lithium calcium gallium phosphide Li3Ca3GaP4 (P63mc) by ML-DFT-r2SCAN -> wavenumber ν̃ of the most intense IR line 294 cm^-1
strontium silver telluride SrAg2Te2 (P-3m1) by ML-r2SCAN+rVV10 and r2SCAN -> wavenumber ν̃ of the most intense IR line 124 cm^-1
calcium magnesium fluoride CaMg3F8 (Cm) by ML-DFT-r2SCAN -> wavenumber ν̃ of the most intense IR line 446 cm^-1
terbium niobium oxide TbNbO4 (P2/c) by ML-r2SCAN and HSE06 -> wavenumber ν̃ of the most intense IR line 590 cm^-1
barium molybdenum fluoride BaMo2F8 (Immm) by ML-r2SCAN+U and HSE06 -> wavenumber ν̃ of the most intense IR line 488 cm^-1
BaCdWO3F4 (P-1) by ML-DFT-r2SCAN -> wavenumber ν̃ of the most intense IR line 746 cm^-1
Li2GdSi4P11 (Cmc21) by ML-DFT-r2SCAN -> wavenumber ν̃ of the most intense IR line 439 cm^-1
strontium scandium niobium oxide Sr3Sc4Nb6O24 (P-1) by ML-r2SCAN+U and HSE06 -> wavenumber ν̃ of the most intense IR line 352 cm^-1
Sn(SeO3)2 (P21/c) by ML-DFT-r2SCAN -> wavenumber ν̃ of the most intense IR line 677 cm^-1
MoO(TeO4) (P-1) by ML-r2SCAN+U and HSE06 -> wavenumber ν̃ of the most intense IR line 641 cm^-1
SrCaAgTeF3 (C2/c) by ML-r2SCAN+rVV10 and r2SCAN -> wavenumber ν̃ of the most intense IR line 266 cm^-1
Sr2V3SbO12 (P1) by ML-DFT-r2SCAN -> wavenumber ν̃ of the most intense IR line 716 cm^-1